Compound	Symmetry	Case	Theory	Remark	Result
monoclinic Hg3Ga2Cl8	C2/m	-	ML-r²SCAN+rVV10	-	predicted E_gap 2.64 eV
monoclinic La6SeS6O2 (20-1)	Cc	from the bulk band edges	ML-DFT (r2SCAN)	-	ionization energy 5.78 eV
tetragonal Y4AsTe3	I4/mmm	-	ML-r²SCAN+rVV10	-	shear modulus of elasticity 36.9 GPa
orthorhombic InGaN2(100) [wurtzite (11-20)]/tetragonal YVO4(100) junction	-	-	ML-r²SCAN+rVV10	this method failed a lab check	W_sep 1.15 J m-2
monoclinic Ta2O5(100)/cubic SrTiO3(110) interface	-	-	ML-r²SCAN+rVV10 with HSE06 band edges	-	VBO (Ta2O5 relative to SrTiO3) -0.18 eV
orthorhombic InFeNiGe	Cmcm	-	ML-DFT (r2SCAN)	-	unscreened plasma frequency 3.05 eV
orthorhombic NaMg3Ni7RuO19	Fmmm	-	ML-hybrid DFT (HSE06)	-	predicted E_gap 0.49 eV
YNb3O9	P21/m	-	ML-DFT (r2SCAN)	-	predicted E_gap 3.28 eV
monoclinic LiPr2(CN2)2F3	C2/c	Li/Pr site exchange, charge: 0	ML-DFT (r2SCAN)	-	swap energy ΔE_swap for two nearby atoms 2.71 eV
diamond(001) contacted by Cu2Sb	-	-	ML-r²SCAN with HSE06 band edges	this method failed a lab check	n-SBH 4.52 eV
hexagonal BeWN2	P63/mmc	Re atom occupying a W lattice site (Re_{W})	ML-hybrid DFT (HSE06)	further charges may be stable	(+1/0) donor level above the valence band 1.41 eV
monoclinic C18H16N4Pt (100)	C2/c	from the bulk band edges	ML-r²SCAN+rVV10	-	ionization energy 4.68 eV